Machine-learning estimates for real and hypothetical materials (not first-principles results):

Q: What does ML-r2SCAN meta-GGA give for orthorhombic gallium niobate (space group Pnc2, #30)?
A: The static εr is 24.3.

Task: estimate the ML-r2SCAN meta-GGA result for HfGe on 3C-SiC(001).
Answer: interfacial energy 2.00 J m-2

Q: What does ML-r2SCAN meta-GGA give for rhombohedral Li₂Mg₂Pd₃Sn₁₂ (011̄5) (space group R3̄m, #166)?
A: The surface energy is 0.53 J m-2.

Task: estimate the ML-r2SCAN meta-GGA result for a dilute Ca dopant in cubic chromium (space group Im3̄m, #229).
Answer: heat of solution with respect to the pure elemental solute 3.74 eV

Q: What does ML-r2SCAN+rVV10 give for trigonal RbInBr₃ (0001) (space group P3̄, #147)?
A: The E_vac − E_VBM is 6.13 eV.

Q: What does ML-r2SCAN meta-GGA give for CaY4O7 (space group P21)?
A: The static εr is 16.5.

Q: What does ML-r2SCAN+rVV10 give for AlGa7Sb8 (space group F-43m)?
A: The G-modulus is 34.2 GPa.

Task: estimate the ML-r2SCAN+U result for a neutral vacancy on the Bi sublattice in monoclinic TiBiS₂O₉ (space group P2₁, #4) (Bi-rich growth conditions).
Answer: E_form 2.61 eV

Q: What does ML-HSE06 + spin-orbit coupling give for In0.0625Al0.5625Ga0.375As/AlP on InP(110) (remark: this method failed a lab check)?
A: The CBO (AlP − In₀.₀₆₂₅Al₀.₅₆₂₅Ga₀.₃₇₅As) is -0.26 eV.

Task: estimate the ML model of the study of adsorption in HSE06+D4 (starting from r2SCAN's structures) result for hexagonal aluminum phosphide (112̄0) (space group P6₃/mmc, #194).
Answer: OH adsorption energy (HSE06+D4) -1.08 eV

Q: What does ML-DFT (PBEsol) give for tetragonal Cu₂SiTe₂S (space group I4/mmm, #139)?
A: The G-modulus is 25.0 GPa.

Q: What does ML-r2SCAN meta-GGA give for monoclinic HfSi₂O₆ (space group C2/c, #15)?
A: The electron effective mass is 4.9 m_e.

Q: What does ML-HSE06 + spin-orbit coupling give for the Hg₀.₆₈₇₅Cd₀.₃₁₂₅S₀.₀₆₂₅Se₀.₉₃₇₅/GaSb interface, (001) orientation, at the in-plane lattice constant of CdSe₀.₆₈₇₅Te₀.₃₁₂₅ (remark: this method failed a lab check)?
A: The VBO (Hg₀.₆₈₇₅Cd₀.₃₁₂₅S₀.₀₆₂₅Se₀.₉₃₇₅ − GaSb) is -0.79 eV.

Task: estimate the ML-r2SCAN meta-GGA result for the Si(001)–NbRh₃ interface, with Sb segregated at the interface.
Answer: interfacial energy -0.48 J m-2

Q: What does ML-r2SCAN+rVV10 give for rhombohedral CsGaSe₃ (31̄2̄1) (space group R3̄, #148)?
A: The surface energy is 0.21 J m-2.

Q: What does ML-r2SCAN meta-GGA give for orthorhombic Bi₂Pt₇Rh (space group F222, #22)?
A: The free-carrier plasma frequency is 3.09 eV.

Task: estimate the ML-r2SCAN+rVV10 result for Ru(101̄0) grown on InVO₄(011) (remark: this method failed a lab check).
Answer: W_sep 1.69 J m-2

Q: What does ML-r2SCAN and r2SCAN+rVV10 give for triclinic CdIn₂O₂Se₂ (space group P1, #1)?
A: The static εr is 11.8.

Task: estimate the ML-r2SCAN and r2SCAN+rVV10 result for tetragonal MgBaZn₂S₄ (space group I4̄2m, #121).
Answer: static εr 10.6

Task: estimate the ML-r2SCAN meta-GGA result for Eu6NpO12 (space group P-1) (remark: without LO-TO splitting).
Answer: highest optical phonon frequency at Γ 651 cm⁻¹

Task: estimate the ML-r2SCAN+rVV10 result for N12H4Cl4Se4 (space group Cc).
Answer: mh* 4.6 m_e

Q: What does ML-r2SCAN+U and HSE06 give for Zn2InSbO6 (space group R3)?
A: The high-frequency dielectric constant is 4.03.

Task: estimate the ML-r2SCAN meta-GGA result for BiPtO (space group C2/m).
Answer: G-modulus 22.6 GPa

Task: estimate the ML-HSE06 hybrid DFT result for rhombohedral Ba₃Sb₂O₈ (space group R3̄m, #166).
Answer: predicted band gap 4.79 eV

Q: What does ML-r2SCAN meta-GGA give for glassy SiO₂–La₂O₃ (87 mol% SiO₂, 13 mol% La₂O₃) (remark: a learned potential made the glass)?
A: The predicted electronic gap counting tail states is 4.52 eV.

Q: What does ML-r2SCAN meta-GGA give for monoclinic Rb₂Cu(SO₄)₂·4H₂O (space group P2₁/c, #14)?
A: The mh* is 24.4 m_e.

Q: What does an ML model of the study of a defect (r2SCAN, against HSE06's band edges) give for a Cl atom occupying an O lattice site in monoclinic Ba₃Nb₃₂VO₅₆ (space group Pm, #6) (remark: further charges may be stable)?
A: The formation energy of the defect with the Fermi level at mid-gap, under growth conditions that favour it is 1.33 eV.

Q: What does ML-r2SCAN+rVV10 give for glassy Al₂O₃–CaO–SiO₂–K₂O (35.5 mol% Al₂O₃, 27.5 mol% CaO, 27.5 mol% SiO₂, 9.4 mol% K₂O) (remark: a learned potential made the glass)?
A: The formation energy is -3.14 eV/atom.

Q: What does ML-r2SCAN+rVV10 with HSE06 band edges give for an interstitial H atom in triclinic Tl₂SiS₃ (space group P1̄, #2) (at the defect's most favorable μ limit) (remark: further charges may be stable)?
A: The defect formation enthalpy with the Fermi energy at midgap is 1.31 eV.

Q: What does ML-r2SCAN meta-GGA give for hexagonal Cu₂W₃Ru (space group P6₃/mmc, #194)?
A: The free-carrier plasma frequency is 4.36 eV.

Task: estimate the ML-r2SCAN meta-GGA result for NbV2Ru9 (space group P4/mmm).
Answer: predicted band gap 0.00 eV

Task: estimate the ML-r2SCAN on a learned potential's paths result for migration of the Y vacancy in monoclinic YIrSi₂ (space group P2₁/c, #14) (path: the easiest).
Answer: migration energy 2.98 eV